Surrogate-model predictions

compound & symmetry & case & functional & remark & result \\
\hline
3C-SiC & F-43m & complex of boron on the carbon site and interstitial cobalt & surrogate HSE06 & shallow levels aren't counted & ε(+1/0) − E_V 1.49 eV \\
bixbyite In2O3 & Ia-3 & complex of indium at an oxygen site and a lithium atom at an interstitial site & estimated HSE06 & - & reaction energy gain for In_O(+1) + Li_i(+1) → In_O–Li_i(+2) 0.08 eV \\
Hf0.5Zr0.5O2 in hafnia's polar orthorhombic form, with Hf and Zr in alternate (001) planes & - & Cd substituting for Zr with one F atom in place of a host O atom as its nearest neighbour & estimated HSE06 & - & binding energy with pair and constituents neutral 4.85 eV \\
SiO2 & P3221 & +2 state of interstitial Nb atoms, α-quartz & surrogate HSE06 & - & migration barrier 0.76 eV \\
ZrSiO4 & I41/amd & interstitial Sb atom with charge -1, zircon-type & estimated r2SCAN & - & migration barrier 0.5 eV \\
HfO2 & P21/c & Fe on the Hf site paired with a Hf vacancy with charge -3, monoclinic & surrogate r2SCAN & - & migration barrier 3.04 eV \\
α-Al2O3 & R-3c & iodine at an oxygen site paired with a tantalum atom occupying an aluminum site & estimated HSE06 & shallow levels aren't counted & transition level for -1/-2 relative to the VBM 7.34 eV \\
wurtzite GaN & - & Re on Ga's site next to a vacancy of N & estimated HSE06 & - & binding energy for Re_Ga(+3) + v_N(+1) → Re_Ga–v_N(+4) -1.27 eV \\
monoclinic Ga2O3 & - & one O atom in an interstitial position directly beside one Ni atom in an interstitial position & ML-predicted HSE06 & - & neutral-state association energy 1.7 eV \\
Y3Al5O12 & - & interstitial Pd in charge state +1, garnet & ML-estimated r2SCAN & - & diffusion barrier 0.55 eV \\
cubic BN & - & Nb_B-V_B pair, q = -1 & estimated r2SCAN & - & long-range migration barrier 3.81 eV \\
TiN & Fm-3m & P_N with a neighbouring V_N, rock-salt & estimated r2SCAN & - & rate-limiting migration barrier 3.89 eV \\
zinc-blende InP & - & Hf on In's site next to N on P's site & ML-predicted HSE06 & - & pair binding energy for a Fermi level at mid-gap 0.05 eV \\
zinc-blende GaAs & - & extra, interstitial oxygen atom beside a Cl_i interstitial & ML-HSE06 & - & binding energy when E_F lies at the conduction band's bottom 0.46 eV \\
diamond & - & Hf_C + V_C complex, q = 0 & ML-predicted r2SCAN & - & migration barrier 8.98 eV \\
hafnon, HfSiO4 & - & Te_O–V_O pair, q = +2 & ML-estimated r2SCAN & - & kinetic barrier to long-range diffusion 3.5 eV \\
zinc-blende SiGe & - & nearest-neighbour configuration of F occupying one Si site and Lu on the Si sublattice, an ordered alloy & ML-HSE06 & shallow levels aren't counted & position of the 0/-1 level above the VBM 0.81 eV \\
silicon & - & interstitial N next to interstitial Ni & estimated HSE06 & shallow levels aren't counted & 0/-1 level, VBM-referenced 0.76 eV \\
La2O3 & P-3m1 & interstitial Sr, q = +2, hexagonal & estimated HSE06 & - & migration barrier 1.38 eV \\
bulk 2H-MoS2 & - & Re substituting for Mo beside a P atom occupying a Mo site & ML-predicted HSE06 & - & neutral binding energy 1.1 eV \\
germanium & - & diffusion of germanium-site vanadium via germanium vacancies, q = -1 & estimated DFT-r2SCAN & - & migration barrier 1.46 eV \\
cubic ZnS & - & Be on Zn's site next to Li on Zn's site & ML-HSE06 & shallow levels aren't counted & ε(0/-1) referenced to the valence band edge 0.57 eV \\
fluorite CaF2 & - & nearest-neighbor pair of an oxygen atom at an interstitial site and lutetium on the calcium site & ML-estimated HSE06 & - & binding energy for Lu_Ca(+1) + O_i(0) → Lu_Ca–O_i(+1) 0.13 eV \\
w-AlN & - & Mo occupying one Al site directly beside a vacant Al site & ML-estimated HSE06 & shallow levels aren't counted & thermodynamic -2/-3 level above the valence band 4.94 eV \\
Sc2O3 & - & +3 state of interstitially diffusing Pd, bixbyite & estimated r2SCAN & - & diffusion barrier 1.86 eV \\
zinc-blende GaSb & - & Nb_Ga substitution paired with substitutional niobium on the gallium sublattice & estimated HSE06 & - & binding energy at E_F = the valence band's top 0.1 eV \\
MgO & Fm-3m & interstitial Cl [+1], rock-salt & surrogate r2SCAN & - & migration enthalpy 1.39 eV \\
ceria (CeO2) & Fm-3m & I_O-F_i pair & ML-estimated HSE06 & - & pair binding energy at total charge -2 0.72 eV \\
cubic AlAs & - & Be_Al-Li_Al complex & estimated HSE06 & shallow levels aren't counted & -1/-2 level relative to the VBM 0.62 eV \\
orthorhombic Si2N2O & - & nearest-neighbour configuration of Ga substituting for O and La substituting for Si & estimated HSE06 & - & Fermi-level-dependent binding energy at mid-gap 1.42 eV \\
argutite (GeO2) & - & Fe on the Ge sublattice immediately neighbouring the Be-on-Ge substitution & ML-predicted HSE06 & shallow levels aren't counted & transition level above valence band (+2/+1) 0.04 eV \\
BeO & P63mc & interstitial As, q = -1, wurtzite & estimated r2SCAN & - & hopping barrier for long-range diffusion 1.42 eV \\